Machine-learning estimates, not calculations

Compound, Symmetry, System, Functional, Result
quartz (SiO2), P3221, vacancy of Si next to interstitial H, ML-estimated HSE06, binding energy (positive if they attract) (v_Si(-2) + H_i(-1) → v_Si–H_i(-3)) 4.68 eV
wurtzite GaN, -, Ta at a Ga site next to interstitial K, ML-predicted HSE06, binding energy associated with Ta_Ga(0) + K_i(+1) → Ta_Ga–K_i(+1) 0.28 eV
3C-SiC, F-43m, As on the Si sublattice and one Sc atom in place of a host Si atom on neighbouring sites, estimated HSE06, binding energy (positive if they attract) (Fermi level at mid-gap) 0.46 eV
monoclinic HfO2, P21/c, first-neighbour pair formed by substitutional Ti on the Hf site and one Mn atom in an interstitial position, estimated HSE06, binding energy (positive if they attract) (Fermi level at the host's own trapped hole's level) 0.58 eV
zinc-blende InP, -, Ni_i defect and substitutional Mg on the In site on neighbouring sites, ML-predicted HSE06, fixed-charge binding energy for Mg_In(-1) + Ni_i(+1) → Mg_In–Ni_i(0) 0.56 eV
cubic Sc2O3, Ia-3, O vacancy beside La at a Sc site, ML-HSE06, binding energy (positive if they attract) (between neutral defects) 0.31 eV
HfZrO4, Pc, "Ca_Zr-Sr_Hf complex, an ordered alloy", surrogate HSE06, "energy lowering upon pairing, Ca_Zr(0) + Sr_Hf(0) → Ca_Zr–Sr_Hf(0) 0.87 eV"
2H-WSe2, -, C on W's site next to Mn on W's site, ML-HSE06, binding energy of the neutral pair 0.46 eV